{"formula": "(130)-oriented Ta2FeSi surface", "sg": "P42/n", "xc": "ML-DFT-PBEsol", "workfunction [eV]": 4.37}
{"formula": "fcc Pt", "case": "Mn at infinite dilution", "xc": "ML-DFT-r2SCAN", "dissolution energy from the elemental solute [eV]": -2.15}
{"formula": "interface of Ge0.96875Si0.03125 with Ge0.1875Si0.8125 on Si0.375Ge0.625(001)", "xc": "ML-HSE06 with spin–orbit coupling", "remark": "this method failed a lab check", "valence band offset E_v(Si0.03125Ge0.96875) − E_v(Si0.8125Ge0.1875) [eV]": 0.60}
{"formula": "Ga on amorphous Al2O3, with 2 O/nm² at the interface", "xc": "ML-DFT-r2SCAN", "remark": "a learned potential made the glass; this method failed a lab check", "effective work function [eV]": 4.37}
{"formula": "Sr3CaTi4O12", "sg": "Im-3m", "xc": "ML-DFT-r2SCAN", "E_f [eV/atom]": -3.45}
{"formula": "Rb5GaO4", "sg": "P21/c", "case": "temperature: 300", "xc": "ML-DFT-r2SCAN", "isotope-pure κ_ph at T = 300 K, averaged over directions (BTE, r2SCAN) [W m-1 K-1]": 0.67}
{"formula": "Sr3Se2O9", "sg": "P63/mmc", "case": "selenium diffusing interstitially, ion charge: 2, path: the easiest", "xc": "ML-HSE06 on a learned potential's paths", "migration energy ΔE_m [eV]": 0.75}
{"formula": "GaAl2BO6", "sg": "Pnma", "case": "carbon interstitial defect", "xc": "an ML model of the study of a defect (r2SCAN, against HSE06's band edges)", "remark": "further charges may be stable", "ΔH_f of the defect at E_F = E_VBM + E_g/2 in its most favorable growth limit [eV]": 6.61}
{"formula": "amorphous AlGaO3 on InGaSb2", "xc": "ML-r2SCAN with hybrid band edges", "remark": "a learned potential made the glass; this method failed a lab check", "conduction band offset (barrier for electrons) [eV]": 1.69}
{"formula": "a-(ZnO)0.67(GeO2)0.17(WO3)0.16", "xc": "ML-r2SCAN with HSE06's shift", "remark": "a learned potential made the glass; this method failed a lab check", "estimated Tauc optical gap [eV]": 3.70}
{"formula": "BaAuIn2Sn", "sg": "I4mm", "xc": "ML-DFT-r2SCAN", "intraband plasma frequency [eV]": 4.36}
{"formula": "Bi4Sn3Te4", "sg": "R-3m", "xc": "ML-r2SCAN+rVV10", "K_0 [GPa]": 37.8}
{"formula": "crystalline MoTa on amorphous Al2O3", "xc": "ML-DFT-r2SCAN", "remark": "a learned potential made the glass", "rigid work of separation [J/m2]": 2.73}
{"formula": "amorphous Y75Sr14Hf11 oxide", "xc": "ML-r2SCAN with HSE06's shift", "remark": "a learned potential made the glass; this method failed a lab check", "estimated Tauc optical gap [eV]": 5.17}
{"formula": "Sc3HgS", "sg": "Pnma", "xc": "ML-DFT-r2SCAN", "electrical resistivity at 300 K [μΩ cm]": 88}
{"formula": "Ra2CaMg3Po3Pb3O18", "sg": "P1", "xc": "ML-r2SCAN+rVV10", "G [GPa]": 56}
{"formula": "cubic NbFeSb(110) with a cubic Ag(111) overlayer", "xc": "ML-r2SCAN+rVV10 with HSE06 band edges", "remark": "this method failed a lab check", "electron Schottky barrier [eV]": 0.65}
{"formula": "CoSi2(111)/single-layer ZrS3 contact", "xc": "ML-r2SCAN+rVV10 with HSE06 band edges", "remark": "this method failed a lab check", "electron Schottky barrier [eV]": 0.39}
{"formula": "cubic RbF(100)/orthorhombic GeSe(100) interface", "xc": "ML-r2SCAN+rVV10 with HSE06 band edges", "valence band offset E_v(RbF) − E_v(GeSe) [eV]": -3.04}
{"formula": "NaCu3B6P16", "sg": "C2/m", "case": "vacancy on the copper sublattice, in the growth that favours it most", "xc": "ML-r2SCAN with HSE06 band edges", "remark": "further charges may be stable", "formation energy with the Fermi level at midgap [eV]": 0.38}
{"formula": "interface of β-Al0.25In0.25Ga1.5O3 with β-Ga1.5Al0.5O3 on β-Al0.5In0.25Ga1.25O3(001)", "xc": "an ML model of a dielectric-dependent hybrid with spin–orbit coupling", "remark": "this method failed a lab check", "conduction band offset E_c(β-Al0.5Ga1.5O3) − E_c(β-Al0.25In0.25Ga1.5O3) [eV]": 0.34}
{"formula": "(331)-oriented YN surface", "sg": "Fm-3m", "case": "from the bulk band edges", "xc": "ML-DFT-HSE06", "ionization potential [eV]": 3.45}
{"formula": "BaCd4", "sg": "I4/mmm", "xc": "ML-DFT-r2SCAN", "remark": "without LO-TO splitting", "highest-frequency Γ mode without LO–TO splitting [cm^-1]": 135}
{"formula": "(101)-oriented BaLa2BeO5 surface", "sg": "I4/mcm", "case": "from the bulk band edges", "xc": "ML-DFT-r2SCAN", "ionization potential [eV]": 4.94}